Approximate values from a learned model (not calculations):

Compound & Space group & Functional & R2SCAN gap without the coupling [eV] \\
\hline
triclinic O6PbRuTe & P-1 & ML-DFT (r2SCAN) & 0.63 \\
trigonal F2HfO & P3_121 & ML-DFT (r2SCAN) & 6.07 \\
tetragonal RbSSbSe & P4/nmm & ML-DFT (r2SCAN) & 0.89 \\
H13IrC17S2O4F2 & P-1 & ML-DFT (r2SCAN) & 2.23 \\